Estimates only: a machine-learned model predicted what each named method would give, and no value below is a calculation or measurement. Some random noise has been added.

For a system consisting of a pair made of the Hf interstitial and an As substitutional on Ge in zincblende Si₀.₅Ge₀.₅ (ordered mixed crystal), the surrogate HSE06 hybrid DFT binding energy of the complex for neutral pair from neutral constituents (> 0 is attractive) is about 0.8 eV.
For the interstitial trapping energy for an interstitial Ru atom trapped by the vacancy-dopant cluster Be4V in Si (remark: all defects neutral), the surrogate HSE06 hybrid DFT value is 2.67 eV.
The value we adopt for the surrogate HSE06 hybrid DFT binding energy E_b (neutral pair from neutral constituents, > 0 is attractive) of the Sn_Si–Cd_Si complex in Si is 0.01 eV.
Our surrogate HSE06 hybrid DFT estimate of the binding energy (positive if they attract) (between neutral defects) for a pair made of a substitutional C impurity at the Si site and an O interstitial defect in zinc-blende GeSi (an ordered alloy) is about 0.37 eV.
Surrogate HSE06 hybrid DFT predicts the binding energy (positive if they attract) (between neutral defects) for a pair made of an interstitial Fe atom and an interstitial C atom in silicon-I to be 1.5 eV.
